Properties predicted by machine learning for real and hypothetical materials (not simulated directly)

a-(TiO2)0.42(GeO2)0.39(PbO)0.19
functional: ML-r²SCAN with HSE06's shift
remark: a learned potential made the glass; this method failed a lab check
predicted Tauc gap: 4.07 eV

a-(SiO2)0.47(MgO)0.37(SrO)0.16
functional: ML-r²SCAN with HSE06's shift
remark: a learned potential made the glass; this method failed a lab check
predicted Tauc gap: 5.88 eV

a-Y29Si10Sb11Se50
functional: ML-r²SCAN with HSE06's shift
remark: a learned potential made the glass; this method failed a lab check
predicted Tauc gap: 1.86 eV

a-Al0.58La0.19Y0.16B0.07O0.734N0.51
functional: ML-r²SCAN with HSE06's shift
remark: a learned potential made the glass; this method failed a lab check
predicted Tauc gap: 4.08 eV

a-Sr0.51B0.49O0.984N0.174
functional: ML-r²SCAN with HSE06's shift
remark: a learned potential made the glass; this method failed a lab check
predicted Tauc gap: 4.85 eV

a-Si0.41Ca0.31B0.14La0.14O0.743N0.538
functional: ML-r²SCAN with HSE06's shift
remark: a learned potential made the glass; this method failed a lab check
predicted Tauc gap: 4.49 eV

a-(WO3)0.953(Ta2O5)0.047
functional: ML-r²SCAN with HSE06's shift
remark: a learned potential made the glass; this method failed a lab check
predicted Tauc gap: 3.93 eV

amorphous Ge53P25Co22 oxide
functional: ML-r²SCAN with HSE06's shift
remark: a learned potential made the glass; this method failed a lab check
predicted Tauc gap: 4.78 eV

a-Si0.57Ca0.23Al0.2O1.215N0.304
functional: ML-r²SCAN with HSE06's shift
remark: a learned potential made the glass; this method failed a lab check
predicted Tauc gap: 5.66 eV

a-(SiO2)0.63(La2O3)0.315(Na2O)0.055
functional: ML-r²SCAN with HSE06's shift
remark: a learned potential made the glass; this method failed a lab check
predicted Tauc gap: 6.16 eV

a-(GeO2)0.88(ZrO2)0.12
functional: ML-r²SCAN with HSE06's shift
remark: a learned potential made the glass; this method failed a lab check
predicted Tauc gap: 5.01 eV

a-Al0.47Hf0.37Y0.16O0.19N0.997
functional: ML-r²SCAN with HSE06's shift
remark: a learned potential made the glass; this method failed a lab check
predicted Tauc gap: 3.28 eV

amorphous Si4Se87Te9
functional: ML-r²SCAN with HSE06's shift
remark: a learned potential made the glass; this method failed a lab check
predicted Tauc gap: 1.26 eV

amorphous Ti61Al24Ge15 oxide
functional: ML-r²SCAN with HSE06's shift
remark: a learned potential made the glass; this method failed a lab check
predicted Tauc gap: 4.17 eV

amorphous Ti51Ta43Zr6 oxide
functional: ML-r²SCAN with HSE06's shift
remark: a learned potential made the glass; this method failed a lab check
predicted Tauc gap: 4.22 eV

a-(Al2O3)0.5(Y2O3)0.318(TiO2)0.182
functional: ML-r²SCAN with HSE06's shift
remark: a learned potential made the glass; this method failed a lab check
predicted Tauc gap: 4.53 eV

amorphous Nb56Al44 oxide
functional: ML-r²SCAN with HSE06's shift
remark: a learned potential made the glass; this method failed a lab check
predicted Tauc gap: 4.33 eV

amorphous Fe56Se35B9 oxide
functional: ML-r²SCAN with HSE06's shift
remark: a learned potential made the glass; this method failed a lab check
predicted Tauc gap: 4.01 eV

a-(Ta2O5)0.712(HfO2)0.198(Nb2O5)0.09
functional: ML-r²SCAN with HSE06's shift
remark: a learned potential made the glass; this method failed a lab check
predicted Tauc gap: 4.55 eV

a-In3Si14Te67Se16
functional: ML-r²SCAN with HSE06's shift
remark: a learned potential made the glass; this method failed a lab check
predicted Tauc gap: 0.76 eV

amorphous As45S36Se19
functional: ML-r²SCAN with HSE06's shift
remark: a learned potential made the glass; this method failed a lab check
predicted Tauc gap: 1.76 eV

a-(La2O3)0.613(WO3)0.387
functional: ML-r²SCAN with HSE06's shift
remark: a learned potential made the glass; this method failed a lab check
predicted Tauc gap: 4.39 eV

amorphous As15Ge8Se77
functional: ML-r²SCAN with HSE06's shift
remark: a learned potential made the glass; this method failed a lab check
predicted Tauc gap: 1.62 eV

a-Ge37Sb17Te20Se26
functional: ML-r²SCAN with HSE06's shift
remark: a learned potential made the glass; this method failed a lab check
predicted Tauc gap: 0.52 eV

a-Ge41Sb33Se26
functional: ML-r²SCAN with HSE06's shift
remark: a learned potential made the glass; this method failed a lab check
predicted Tauc gap: 0.31 eV

a-Ga23Ge28Te28S21
functional: ML-r²SCAN with HSE06's shift
remark: a learned potential made the glass; this method failed a lab check
predicted Tauc gap: 0.81 eV

a-Si0.79Ca0.21O0.952N0.559
functional: ML-r²SCAN with HSE06's shift
remark: a learned potential made the glass; this method failed a lab check
predicted Tauc gap: 5.36 eV

a-Al0.75Ba0.25O0.448N0.618
functional: ML-r²SCAN with HSE06's shift
remark: a learned potential made the glass; this method failed a lab check
predicted Tauc gap: 3.44 eV

amorphous Al81Sc19 oxide
functional: ML-r²SCAN with HSE06's shift
remark: a learned potential made the glass; this method failed a lab check
predicted Tauc gap: 5.95 eV

a-Ge12Sb25Te40Se23
functional: ML-r²SCAN with HSE06's shift
remark: a learned potential made the glass; this method failed a lab check
predicted Tauc gap: 0.85 eV

a-(TiO2)0.907(B2O3)0.06(Nb2O5)0.033
functional: ML-r²SCAN with HSE06's shift
remark: a learned potential made the glass; this method failed a lab check
predicted Tauc gap: 4.02 eV

a-Ga17As44Sb20S19
functional: ML-r²SCAN with HSE06's shift
remark: a learned potential made the glass; this method failed a lab check
predicted Tauc gap: 0.61 eV